Task: estimate the ML-r²SCAN+rVV10 with HSE06 band edges result for I4/mmm VNi3(001) on I-42m Cu2WS4(001) (remark: this method failed a lab check).
Answer: electron injection barrier 0.77 eV

Q: What does ML-r²SCAN+rVV10 with HSE06 band edges give for niobium gallium carbide (0001) (P63/mmc) on cadmium sulfide (10-10) (P63mc) (remark: this method failed a lab check)?
A: The electron injection barrier is 0.18 eV.

Q: What does ML-r²SCAN+rVV10 with HSE06 band edges give for diplatinum silicide (100) (I4/mmm) on indium monoselenide (0001) (P-6m2) (remark: this method failed a lab check)?
A: The electron injection barrier is 0.01 eV.

Task: estimate the ML-r²SCAN+rVV10 with HSE06 band edges result for iridium oxide (100) (P42/mnm) on lead chlorofluoride (001) (P4/nmm), lattice match 2 (remark: this method failed a lab check).
Answer: electron injection barrier 1.86 eV

Q: What does ML-r²SCAN+rVV10 with HSE06 band edges give for silver(110) (Fm-3m) on ruthenium ditelluride (100) (Pa-3) (remark: this method failed a lab check)?
A: The electron injection barrier is -0.33 eV.

Q: What does ML-r²SCAN+rVV10 with HSE06 band edges give for HfSiS(001) (P4/nmm) on indium nitride (10-10) (P63mc) (remark: this method failed a lab check)?
A: The electron injection barrier is -0.77 eV.

Task: estimate the ML-r²SCAN+rVV10 with HSE06 band edges result for copper(111) (Fm-3m) on boron arsenide (110) (F-43m) (remark: this method failed a lab check).
Answer: electron injection barrier 1.34 eV

Q: What does ML-r²SCAN+rVV10 with HSE06 band edges give for TbMg(110) (Pm-3m) on AlGaAs2(100) (P-4m2) [zincblende (110)], lattice match 3 (remark: this method failed a lab check; 4f levels left out)?
A: The electron injection barrier is 0.71 eV.

Task: estimate the ML-r²SCAN+rVV10 with HSE06 band edges result for niobium ditelluride (20-1) (C2/m) on 6H silicon carbide (10-10) (remark: this method failed a lab check).
Answer: electron injection barrier 1.27 eV

Q: What does ML-r²SCAN+rVV10 with HSE06 band edges give for VTc(100) (Pm-3m) on yttrium orthovanadate (100) (I41/amd) (remark: this method failed a lab check)?
A: The electron injection barrier is 0.41 eV.

Task: estimate the ML-r²SCAN+rVV10 with HSE06 band edges result for dititanium carbide (110) (Fd-3m) on indium arsenide (110) (F-43m) (remark: this method failed a lab check).
Answer: electron injection barrier -0.34 eV

Task: estimate the ML-r²SCAN+rVV10 with HSE06 band edges result for nickel disilicide (111) (Fm-3m) on hafnium oxide (100) (Pca21) (remark: this method failed a lab check).
Answer: electron injection barrier 1.41 eV

Q: What does ML-r²SCAN+rVV10 with HSE06 band edges give for HfSiS(001) (P4/nmm) on BaCu2S2(001) (Pnma) (remark: this method failed a lab check)?
A: The electron injection barrier is 1.48 eV.

Task: estimate the ML-r²SCAN+rVV10 with HSE06 band edges result for lead(110) (Fm-3m) on CaMg2As2(0001) (P-3m1) (remark: this method failed a lab check).
Answer: electron injection barrier 1.19 eV

Q: What does ML-r²SCAN+rVV10 with HSE06 band edges give for Sb2Te(0001) (P-3m1) on magnesium antimonate (001) (P42/mnm) (remark: this method failed a lab check)?
A: The electron injection barrier is 0.68 eV.

Task: estimate the ML-r²SCAN+rVV10 with HSE06 band edges result for Fm-3m TaN(100) on F-43m BeSe(110), fit 2 (remark: this method failed a lab check).
Answer: electron injection barrier 1.34 eV

Q: What does ML-r²SCAN+rVV10 with HSE06 band edges give for tantalum diboride (0001) (P6/mmm) on cesium dichloroiodide (01-12) (R-3m), lattice match 3 (remark: this method failed a lab check)?
A: The electron injection barrier is 2.19 eV.

Task: estimate the ML-r²SCAN+rVV10 with HSE06 band edges result for zirconium pentatelluride (010) (Cmcm) on Bi2Al4O9(010) (Pbam) (remark: this method failed a lab check).
Answer: electron injection barrier 1.95 eV

Q: What does ML-r²SCAN+rVV10 with HSE06 band edges give for dimolybdenum carbide (101) (Pbcn) on RbLuS2(0001) (R-3m) (remark: this method failed a lab check)?
A: The electron injection barrier is 2.83 eV.

Q: What does ML-r²SCAN+rVV10 with HSE06 band edges give for terbium arsenide (100) (Fm-3m) on neodymium phosphate (010) (P21/c) (remark: this method failed a lab check; 4f levels left out)?
A: The electron injection barrier is 2.92 eV.

Q: What does ML-r²SCAN+rVV10 with HSE06 band edges give for Pm-3m Ti3AlN(110) on R-3m Tl2O(0001) (remark: this method failed a lab check)?
A: The electron injection barrier is -0.17 eV.

Q: What does ML-r²SCAN+rVV10 with HSE06 band edges give for TiIr3(100) (Pm-3m) on dicalcium stannide (001) (Pnma) (remark: this method failed a lab check)?
A: The electron injection barrier is 0.49 eV.

Task: estimate the ML-r²SCAN+rVV10 with HSE06 band edges result for CoGa(110) (Pm-3m) on Ag2BaSnSe4(001) (I222) (remark: this method failed a lab check).
Answer: electron injection barrier 0.73 eV

Q: What does ML-r²SCAN+rVV10 with HSE06 band edges give for MgCu2(100) (Fd-3m) on Ba5Sb4(100) (Cmce) (remark: this method failed a lab check)?
A: The electron injection barrier is 0.25 eV.

Q: What does ML-r²SCAN+rVV10 with HSE06 band edges give for bismuth(01-12) (R-3m) on SiC2N4(100) (Pn-3m) (remark: this method failed a lab check)?
A: The electron injection barrier is 3.37 eV.

Task: estimate the ML-r²SCAN+rVV10 with HSE06 band edges result for Cmcm ZrSi2(010) on P42/mnm ZnSb2O6(100) (remark: this method failed a lab check).
Answer: electron injection barrier -0.60 eV

Task: estimate the ML-r²SCAN+rVV10 with HSE06 band edges result for CaTi2O4(001) (Cmcm) on ceria(110) (Fm-3m) (remark: this method failed a lab check).
Answer: electron injection barrier 0.77 eV

Task: estimate the ML-r²SCAN+rVV10 with HSE06 band edges result for magnesium(0001) (P63/mmc) on yttrium orthoferrite (110) (Pnma) (remark: this method failed a lab check).
Answer: electron injection barrier 0.81 eV

Task: estimate the ML-r²SCAN+rVV10 with HSE06 band edges result for potassium(110) (Im-3m) on SrGa4O7(100) (C2/c) (remark: this method failed a lab check).
Answer: electron injection barrier 0.45 eV

Task: estimate the ML-r²SCAN+rVV10 with HSE06 band edges result for Fm-3m Cu(100) on F-43m YPtSb(110) (remark: this method failed a lab check).
Answer: electron injection barrier 0.66 eV

Task: estimate the ML-r²SCAN+rVV10 with HSE06 band edges result for tantalum phosphide (103) (I41md) on zinc silicate (21-31) (R-3) (remark: this method failed a lab check).
Answer: electron injection barrier 1.45 eV

Q: What does ML-r²SCAN+rVV10 with HSE06 band edges give for molybdenum disilicide (101) (I4/mmm) on copper(I) sulfide (100) (P43212) (remark: this method failed a lab check)?
A: The electron injection barrier is 0.61 eV.